None of the values below was calculated or measured; each is a machine-learned estimate of what the named method would yield. Some random noise has been added.

Turning to the defect in germanium made by adding one Ta atom in an interstitial position to a cluster of one Be substituted next to a vacancy, the estimated HSE06 sequential binding energy (energy with which the preformed neutral cluster holds one further neutral interstitial) amounts to 2.99 eV.
For a cluster of three P and one Sb substituted next to a vacancy in Ge (Fd-3m) (remark: all defects neutral), the total vacancy-dopant binding energy at the estimated HSE06 level of theory is 5.7 eV.
Question: For the defect in germanium made by adding an interstitial W atom to a cluster of two P substituted next to a vacancy, what is the capture energy (drop in energy on adding one neutral interstitial to the neutral cluster) in estimated HSE06? Answer: 3.59 eV.
The predicted trap binding energy (last interstitial only, all species neutral, positive if trapped) for an interstitial F atom trapped by the vacancy-dopant cluster Al4V in Ge, using estimated HSE06, is about 3.2 eV.
The table lists the estimated HSE06 complex binding energy (sum of the two neutral formation energies minus that of the neutral pair) for the 1NN complex of a single Nb interstitial with Ag on the Si sublattice in silicon as 2.25 eV.
[estimated HSE06] The pair stabilization energy (energy saved by combining two neutral defects into a neutral complex) for B at a site normally held by Ge adjacent to one Li atom in an interstitial position in SiGe, ordered as zinc blende (the real alloy is random) is about 1.31 eV.
The estimated HSE06 pair stabilization energy (energy saved by combining two neutral defects into a neutral complex) for the first-neighbour pair formed by an interstitial F atom and Ag occupying one Ge site in germanium is about 0.88 eV.
The estimated HSE06 value of the pair binding energy (neutral charge states, negative if unbound) for Al occupying one Si site paired with substitutional Cr on the Si site at nearest-neighbour distance in SiGe (F-43m) is 0.3 eV.
